Surrogate-model predictions:

compound	symmetry	case	theory	E<sub>surf</sub> [J/m2]
Ca<sub>5</sub>La<sub>4</sub>Ge<sub>10</sub>	Cmmm, no. 65	(010) face	ML-r²SCAN	0.50
TaCr<sub>2</sub>SbO<sub>8</sub>	P-42<sub>1</sub>m, no. 113	(100) face	ML-r²SCAN	1.41
Sc3Rh4In	R-3m	(10-11) surface	ML-r²SCAN	1.94
Fe<sub>5</sub>Rh<sub>3</sub>	Im-3m, no. 229	(310) face	ML-r2SCAN+rVV10	2.86